compound; symmetry; functional; conduction-band effective mass [m_e]
Si9H11FN2O5; P21; ML-r2SCAN+rVV10; 3.0
Cs2AcNpSe4; P2/m; ML-r2SCAN+rVV10; 0.51
indium monosulfide (InS); R-3m; ML-r2SCAN+rVV10; 0.177
C5H8O5Zn; P21/c; ML-r2SCAN+rVV10; 4.9
RbBeSbSe3; P21/c; ML-r2SCAN+rVV10; 0.69
Mg2BeZn3P4; P-4m2; ML-HSE06 with spin-orbit coupling where it matters, over all directions; 0.34
FrAsBrF3; C2/m; ML-DFT-r2SCAN; 1.35
K2TiI4Cl2; C2/m; ML-r2SCAN+rVV10; 2.34
CsBaF3; Pm-3m; ML-DFT-r2SCAN; 0.48
Nb2O3(OF)2; C2/m; ML-r2SCAN+U+rVV10; 0.88
C11H16ClN5O2; Cc; ML-r2SCAN+rVV10; 8.3
Sr8P5Br; I-4; ML-HSE06 with spin-orbit coupling where it matters, over all directions; 0.54
AlTa3(PO4)6; R3; ML-DFT-r2SCAN; 7.2
K3H3P2O8; Pmmn; ML-DFT-r2SCAN; 0.53
KRb4F5; I4/m; ML-DFT-r2SCAN; 0.49
Zn3AuGaS5; P1; ML-r2SCAN+rVV10; 0.199